Properties predicted by machine learning for real and hypothetical materials

We ran ML-DD-RSH-CAM on an O vacancy defect in CdCa4O5 (space group I-4m2) (remark: further charges may be stable) and found that its (0/+1) donor level above the valence band is 3.66 eV. We ran ML-r2SCAN+rVV10 with HSE06 band edges on the S self-interstitial in ordered Hg0.25Zn0.75S (space group P-43m) (remark: further charges may be stable) and found that its (0/+1) donor level above the valence band is 0.62 eV.